| Formula | Symmetry | Functional | Real part of the dielectric function at 633 nm |
|---|---|---|---|
| YHf2MgGa6Ni | Cm | ML-r²SCAN | 3.6 |
| Zr6Pd16Al7 | Fm-3m, No. 225 | ML-r²SCAN | -3.6 |
| CaLaPd2Zn2 | P-3m1, No. 164 | ML-r²SCAN | -8.5 |
| Ca3Ga7CoPd2Au2 | R-3m, No. 166 | ML-r²SCAN | -8.7 |
| Sc9Nb2S8O6 | C2/m, No. 12 | ML-r²SCAN | 2.5 |
| Li2PtSi | R3m, No. 160 | ML-r²SCAN+rVV10 | -10.3 |
| BaPt4Bi12 | Im-3, No. 204 | ML-r²SCAN+rVV10 | -6.9 |
| Sb3P2 | R-3m, No. 166 | ML-r²SCAN+rVV10 | -39.6 |
| V5Zr4Cr | P4/mmm, No. 123 | ML-r²SCAN | 3.3 |
| Zr5Sc3P | P63/mcm, No. 193 | ML-r²SCAN | -0.4 |
| YNbSi3 | P63/mmc | ML-r²SCAN | 11.1 |
| HfTi3V4N4 | P4/mmm | ML-r²SCAN | 2.8 |
| SrLa2CoNi3Ru2 | R3m | ML-r²SCAN | -0.3 |
| Ta2Mg2Al | P4/mbm | ML-r²SCAN | 0.2 |
| BaTl4GeSe8 | R3m, No. 160 | ML-r²SCAN+rVV10 | 8.4 |
| BaLa4CuAu2 | Pc, No. 7 | ML-r²SCAN | -9.0 |
| SrMg2Rh4 | Immm | ML-r²SCAN | -4.0 |
| FeSnCuAg | R3m | ML-r²SCAN | -5.0 |
| GeSe3Mo4 | P4/mmm, No. 123 | ML-r²SCAN | 10.1 |
| Ta3AlBi4S2 | P63/mcm, No. 193 | ML-r²SCAN | 4.9 |
| Sr4YSn5Sb2As | P21/m, No. 11 | ML-r²SCAN+rVV10 | 4.2 |
| La6Y3B4S2 | C2/m, No. 12 | ML-r²SCAN | -0.8 |
| SrNiSn2Si | Imm2, No. 44 | ML-r²SCAN | 2.3 |
| FePd3 | Pmmn, No. 59 | ML-r²SCAN | -9.2 |
| BaNiFeSb2 | I-4m2 | ML-r²SCAN | 1.4 |
| BaUTe4 | C2/m, No. 12 | ML-r²SCAN+rVV10 | 4.7 |
| Ca2HfPd3 | P4/mmm, No. 123 | ML-r²SCAN | -8.2 |
| Ba12Sr6Mg | R-3, No. 148 | ML-r²SCAN | -6.9 |
| Ti18Tl2In4Fe3Pd7 | C2/m, No. 12 | ML-r²SCAN | 0.5 |
| Si2AgIr9 | P4/mmm | ML-r²SCAN | -4.9 |
| BSnSe2 | I4/mcm | ML-r²SCAN+rVV10 | 4.1 |
| Y2GaN | Cmcm, No. 63 | ML-r²SCAN | 3.8 |